Learned estimates of DFT results for known or invented materials:

ML-r2SCAN+U run on ScSiO3 (P-31m) finished: shear modulus = 72 GPa
ML-PBEsol run on Ti2Te5W2 (R-3m) finished: shear modulus = 28 GPa
ML-r2SCAN+rVV10 run on Al2BiSb (P-4) finished: shear modulus = 28 GPa
ML-r2SCAN run on Pr2BeCu3Sb2Te4 (Imm2) finished: shear modulus = 32 GPa
ML-r2SCAN run on CuNi8Si8Te8 (R-3m) finished: shear modulus = 25 GPa
ML-r2SCAN+rVV10 run on TlNaS2 (I-42d) finished: shear modulus = 8 GPa
ML-r2SCAN run on La5In4N9 (Fd-3m) finished: shear modulus = 53 GPa
ML-r2SCAN run on Ba5Si8O21 (Cc) finished: shear modulus = 33 GPa
ML-r2SCAN+U run on NaCu3O2 (R-3m) finished: shear modulus = 14 GPa
ML-r2SCAN run on Ca4Ti10Ga6Si4PdC (P4/mmm) finished: shear modulus = 56 GPa
ML-r2SCAN run on TlTi2OTe2 (P4/mmm) finished: shear modulus = 25 GPa
ML-r2SCAN run on Mg2SrCuO4 (I-42m) finished: shear modulus = 57 GPa
ML-r2SCAN run on YTaO2(TeO3)2 (Cmce) finished: shear modulus = 49 GPa
ML-r2SCAN run on Sc2OsPt (Fm-3m) finished: shear modulus = 78 GPa
ML-r2SCAN run on As8O (I4/mmm) finished: shear modulus = 18 GPa
ML-r2SCAN run on TiVB3 (Pmma) finished: shear modulus = 249 GPa